Predictions of a model fitted to DFT for possibly hypothetical materials (not calculations).

Within ML-r²SCAN, Zr$_3$SnO$_8$ in P$\bar{4}$3m, no. 215 is found to have an ε$_∞$ (r2SCAN) of 5.02.
Within ML-HSE06, NaCuPuTe3 in Cmcm is found to have a predicted E$_g$ of 0.11 eV.